A fitted model's guesses for possibly hypothetical materials.

crystal & theory & remark & result \\
\hline
junction between AlAs$_{1-x}$Sb$_{x}$ (x = 0.375) and Cd$_{x}$Mg$_{1-x}$Se (x = 0.0625), (001) orientation, at the in-plane lattice constant of In$_{0.8125}$Al$_{0.1875}$P & ML-HSE06+SOC & this method failed a lab check & band offset VBM(AlAs$_{0.625}$Sb$_{0.375}$) − VBM(Cd$_{0.0625}$Mg$_{0.9375}$Se) 1.90 eV \\
junction between In$_{x}$Al$_{1-x}$P (x = 0.75) and Al$_{0.8125}$Ga$_{0.1875}$P$_{0.25}$Sb$_{0.75}$, (001) orientation, at the in-plane lattice constant of In$_{0.5625}$Al$_{0.4375}$P & ML-HSE06+SOC & this method failed a lab check & band offset VBM(In$_{0.75}$Al$_{0.25}$P) − VBM(Al$_{0.8125}$Ga$_{0.1875}$P$_{0.25}$Sb$_{0.75}$) -1.02 eV \\
CdSe/Hg0.5Cd0.5Se on ZnTe(001) & ML-HSE06+SOC & this method failed a lab check & band offset VBM(CdSe) − VBM(Hg$_{0.5}$Cd$_{0.5}$Se) -0.27 eV \\
GaSb/In0.9375Al0.0625As0.8125Sb0.1875 on In0.375Al0.625As(001) & ML-HSE06+SOC & this method failed a lab check & band offset VBM(GaSb) − VBM(In$_{0.9375}$Al$_{0.0625}$As$_{0.8125}$Sb$_{0.1875}$) 0.50 eV \\
junction between AlAs$_{1-x}$Sb$_{x}$ (x = 0.5) and Al$_{0.6875}$Ga$_{0.3125}$As$_{0.6875}$Sb$_{0.3125}$, (001) orientation, at the in-plane lattice constant of InP & ML-HSE06+SOC & this method failed a lab check & band offset VBM(AlAs$_{0.5}$Sb$_{0.5}$) − VBM(Al$_{0.6875}$Ga$_{0.3125}$As$_{0.6875}$Sb$_{0.3125}$) -0.07 eV \\
junction between Hg$_{x}$Mg$_{1-x}$Te (x = 0.1875) and Cd$_{x}$Mg$_{1-x}$Te (x = 0.8125), (001) orientation, at the in-plane lattice constant of CdTe & ML-HSE06+SOC & this method failed a lab check & band offset VBM(Hg$_{0.1875}$Mg$_{0.8125}$Te) − VBM(Cd$_{0.8125}$Mg$_{0.1875}$Te) -0.28 eV \\
junction between Zn$_{x}$Cd$_{1-x}$Se (x = 0.3125) and In$_{x}$Al$_{1-x}$As (x = 0.125), (001) orientation, at the in-plane lattice constant of In$_{0.25}$Ga$_{0.75}$As & ML-HSE06+SOC & this method failed a lab check & band offset VBM(Zn$_{0.3125}$Cd$_{0.6875}$Se) − VBM(In$_{0.125}$Al$_{0.875}$As) -0.39 eV \\
GaSb/In0.875Al0.125As on InP(001) & ML-HSE06+SOC & this method failed a lab check & band offset VBM(GaSb) − VBM(In$_{0.875}$Al$_{0.125}$As) 0.81 eV \\
junction between InP and AlAs$_{1-x}$Sb$_{x}$ (x = 0.125), (001) orientation, at the in-plane lattice constant of InP & ML-HSE06+SOC & this method failed a lab check & band offset VBM(InP) − VBM(AlAs$_{0.875}$Sb$_{0.125}$) -0.22 eV \\
junction between In$_{0.9375}$Al$_{0.0625}$As$_{0.875}$Sb$_{0.125}$ and In$_{0.3125}$Al$_{0.6875}$As$_{0.75}$Sb$_{0.25}$, (001) orientation, at the in-plane lattice constant of InP & ML-HSE06+SOC & this method failed a lab check & band offset VBM(In$_{0.9375}$Al$_{0.0625}$As$_{0.875}$Sb$_{0.125}$) − VBM(In$_{0.3125}$Al$_{0.6875}$As$_{0.75}$Sb$_{0.25}$) 0.30 eV \\
junction between MgS$_{1-x}$Te$_{x}$ (x = 0.125) and CdS, (001) orientation, at the in-plane lattice constant of Zn$_{0.75}$Cd$_{0.25}$Se & ML-HSE06+SOC & this method failed a lab check & band offset VBM(MgS$_{0.875}$Te$_{0.125}$) − VBM(CdS) 0.02 eV \\
junction between In$_{x}$Ga$_{1-x}$As (x = 0.5625) and In$_{0.6875}$Al$_{0.1875}$Ga$_{0.125}$As, (110) orientation, at the in-plane lattice constant of InP & ML-HSE06+SOC & this method failed a lab check & band offset VBM(In$_{0.5625}$Ga$_{0.4375}$As) − VBM(In$_{0.6875}$Al$_{0.1875}$Ga$_{0.125}$As) 0.05 eV \\
junction between In$_{x}$Ga$_{1-x}$As (x = 0.5) and In$_{0.6875}$Al$_{0.3125}$As$_{0.875}$P$_{0.125}$, (001) orientation, at the in-plane lattice constant of InP & ML-HSE06+SOC & this method failed a lab check & band offset VBM(In$_{0.5}$Ga$_{0.5}$As) − VBM(In$_{0.6875}$Al$_{0.3125}$As$_{0.875}$P$_{0.125}$) 0.18 eV \\
junction between In$_{x}$Ga$_{1-x}$Sb (x = 0.5) and InAs$_{1-x}$Sb$_{x}$ (x = 0.125), (001) orientation, at the in-plane lattice constant of GaSb & ML-HSE06+SOC & this method failed a lab check & band offset VBM(In$_{0.5}$Ga$_{0.5}$Sb) − VBM(InAs$_{0.875}$Sb$_{0.125}$) 0.60 eV \\
junction between In$_{x}$Al$_{1-x}$P (x = 0.625) and In$_{0.125}$Al$_{0.875}$As$_{0.9375}$Sb$_{0.0625}$, (110) orientation, at the in-plane lattice constant of GaAs & ML-HSE06+SOC & this method failed a lab check & band offset VBM(In$_{0.625}$Al$_{0.375}$P) − VBM(In$_{0.125}$Al$_{0.875}$As$_{0.9375}$Sb$_{0.0625}$) -0.35 eV \\
junction between InAs$_{1-x}$P$_{x}$ (x = 0.3125) and Al$_{0.625}$Ga$_{0.375}$As$_{0.4375}$Sb$_{0.5625}$, (110) orientation, at the in-plane lattice constant of In$_{0.3125}$Ga$_{0.6875}$As & ML-HSE06+SOC & this method failed a lab check & band offset VBM(InAs$_{0.6875}$P$_{0.3125}$) − VBM(Al$_{0.625}$Ga$_{0.375}$As$_{0.4375}$Sb$_{0.5625}$) -0.20 eV \\
junction between Si$_{1-x}$Sn$_{x}$ (x = 0.0625) and Ge, (110) orientation, at the in-plane lattice constant of Si$_{0.8125}$Ge$_{0.1875}$ & ML-HSE06+SOC & this method failed a lab check & band offset VBM(Si$_{0.9375}$Sn$_{0.0625}$) − VBM(Ge) -0.80 eV \\
junction between In$_{0.5}$Al$_{0.5}$As$_{0.375}$P$_{0.625}$ and In$_{0.5}$Ga$_{0.5}$As$_{0.125}$P$_{0.875}$, (001) orientation, at the in-plane lattice constant of GaAs & ML-HSE06+SOC & this method failed a lab check & band offset VBM(In$_{0.5}$Al$_{0.5}$As$_{0.375}$P$_{0.625}$) − VBM(In$_{0.5}$Ga$_{0.5}$As$_{0.125}$P$_{0.875}$) -0.09 eV \\
junction between Al$_{x}$Ga$_{1-x}$Sb (x = 0.3125) and In$_{0.25}$Ga$_{0.75}$As$_{0.25}$Sb$_{0.75}$, (110) orientation, at the in-plane lattice constant of InAs & ML-HSE06+SOC & this method failed a lab check & band offset VBM(Al$_{0.3125}$Ga$_{0.6875}$Sb) − VBM(In$_{0.25}$Ga$_{0.75}$As$_{0.25}$Sb$_{0.75}$) -0.03 eV \\
junction between In$_{0.5625}$Al$_{0.125}$Ga$_{0.3125}$As and Al$_{0.0625}$Ga$_{0.9375}$As$_{0.25}$Sb$_{0.75}$, (001) orientation, at the in-plane lattice constant of InP & ML-HSE06+SOC & this method failed a lab check & band offset VBM(In$_{0.5625}$Al$_{0.125}$Ga$_{0.3125}$As) − VBM(Al$_{0.0625}$Ga$_{0.9375}$As$_{0.25}$Sb$_{0.75}$) -0.67 eV \\
junction between In$_{0.625}$Al$_{0.375}$As$_{0.25}$P$_{0.75}$ and In$_{x}$Al$_{1-x}$P (x = 0.375), (001) orientation, at the in-plane lattice constant of GaAs & ML-HSE06+SOC & this method failed a lab check & band offset VBM(In$_{0.625}$Al$_{0.375}$As$_{0.25}$P$_{0.75}$) − VBM(In$_{0.375}$Al$_{0.625}$P) 0.37 eV \\
junction between In$_{0.8125}$Al$_{0.1875}$As$_{0.8125}$Sb$_{0.1875}$ and InAs$_{1-x}$P$_{x}$ (x = 0.25), (001) orientation, at the in-plane lattice constant of InP & ML-HSE06+SOC & this method failed a lab check & band offset VBM(In$_{0.8125}$Al$_{0.1875}$As$_{0.8125}$Sb$_{0.1875}$) − VBM(InAs$_{0.75}$P$_{0.25}$) 0.25 eV \\
junction between GaN and In$_{x}$Al$_{1-x}$Sb (x = 0.125), (10−10) orientation, at the in-plane lattice constant of GaN & ML-HSE06+SOC & this method failed a lab check & band offset VBM(GaN) − VBM(In$_{0.125}$Al$_{0.875}$Sb) -1.63 eV \\
junction between Al$_{0.75}$Ga$_{0.25}$As$_{0.1875}$P$_{0.8125}$ and Al$_{x}$Ga$_{1-x}$As (x = 0.125), (001) orientation, at the in-plane lattice constant of In$_{0.4375}$Ga$_{0.5625}$As & ML-HSE06+SOC & this method failed a lab check & band offset VBM(Al$_{0.75}$Ga$_{0.25}$As$_{0.1875}$P$_{0.8125}$) − VBM(Al$_{0.125}$Ga$_{0.875}$As) -0.52 eV \\